# A fitted model's guesses for real and hypothetical materials (not simulated directly)

We ran ML-DFT-HSE06 on Sn3AsSe6 (P21/m) and found that its predicted E_gap is 0.00 eV. When the (100) facet of Ba4 Bi2 O1 (I4mm) (from the bulk band edges) is calculated with ML-DFT-HSE06, the ionization energy is 3.17 eV. We ran ML-DFT-r2SCAN on a neutral vanadium-site vacancy (v_{V}) in Cr4 Mn1 V5 (P4/mmm) (V-rich conditions) and found that its formation energy is 2.74 eV. When Cr(110) on PtSi(210) (MnP structure) is calculated with ML-r2SCAN+rVV10 (remark: this method failed a lab check), the interfacial cleavage energy is 3.50 J/m^2. When Mn1 O14 P4 Ti1 (P-1) is calculated with ML-r2SCAN+U, the electron effective mass is 5.5 m_e. When Ti3Hf on amorphous ZrO2 is calculated with ML-DFT-r2SCAN (remark: a learned potential made the glass; this method failed a lab check), the effective workfunction Φ_eff is 3.72 eV. When P1 Pd1 Th1 (P2_13) is calculated with ML-DFT-r2SCAN, the Drude plasma energy ħΩ_p is 1.56 eV. When Au2 Ga3 Sr3 (Cmcm) is calculated with ML-DFT-r2SCAN, the ΔE_f is -0.64 eV per atom.